# Approximate values from a learned model for materials that may not exist

When ZrCr<sub>2</sub> deposited on α-Ga<sub>2</sub>O<sub>3</sub>(0001) is calculated with ML-r2SCAN meta-GGA, the energy per unit interface area is -3.57 J/m^2. When NbNi<sub>3</sub> deposited on Ga<sub>2</sub>AsP(001) is calculated with ML-r2SCAN meta-GGA, the energy per unit interface area is 0.82 J/m^2. We ran ML-r2SCAN meta-GGA on ScSe deposited on AlSb(001) and found that its energy per unit interface area is 0.14 J/m^2. When PdSi deposited on ZnSe(110) is calculated with ML-r2SCAN meta-GGA, the energy per unit interface area is 0.98 J/m^2. We ran ML-r2SCAN meta-GGA on HfB<sub>2</sub> deposited on InAs(110) and found that its energy per unit interface area is 1.86 J/m^2. When ScB<sub>2</sub> deposited on 3C-SiC(110) is calculated with ML-r2SCAN meta-GGA, the energy per unit interface area is 2.53 J/m^2. When YPt<sub>3</sub> deposited on ZnS(001) is calculated with ML-r2SCAN meta-GGA, the energy per unit interface area is 0.20 J/m^2. We ran ML-r2SCAN meta-GGA on NbRh deposited on AlN(0001) and found that its energy per unit interface area is 1.95 J/m^2.